Output of a DFT surrogate for real and hypothetical materials (not simulated directly):

When Ta replacing W (TaW) in WSe2 [P6_3/mmc, hexagonal] (growth conditions most conducive to defect formation) is calculated with ML-r2SCAN+rVV10 with HSE06 band edges (remark: further charges may be stable), the formation energy for EF in the middle of the band gap is -0.46 eV.

When the a-HfSiO4/La3W interface is calculated with ML-DFT (r2SCAN) (remark: a learned potential made the glass; this method failed a lab check), the effective work function is 3.69 eV.

We ran ML-r2SCAN+rVV10 on silicon-boron-carbon glass (44 at.% Si, 44 at.% B and 12 at.% C, ρ = 2.492 g/cm³) (remark: a learned potential made the glass) and found that its Young modulus is 189 GPa.

When P4mm BaTiO3(100) on P312 SrGeTeO6(0001) is calculated with ML-r2SCAN+rVV10 with HSE06 band edges, the VBO (BaTiO3 − SrGeTeO6) is 1.14 eV.

When Y–Te–Se glass (37 at.% Y, 31 at.% Te and 32 at.% Se) is calculated with ML-r2SCAN+rVV10 (remark: a learned potential made the glass), the volumetric mass density is 5.31 g/cm^3.

We ran an ML model of the study of adsorption in HSE06+D4 (starting from r2SCAN's structures) on the (101) facet of YAsSi [Pnma, orthorhombic] and found that its HSE06-D4 adsorption energy of CO is -1.08 eV.

We ran ML-DFT (r2SCAN) on Sc3Ru2Al [P4/mmm] and found that its E_f is -0.61 eV per atom.

When CsVF3 [P6_3/mmc, hexagonal] is calculated with ML-r2SCAN+U (remark: without LO-TO splitting), the highest Γ-point phonon frequency is 481 cm-1.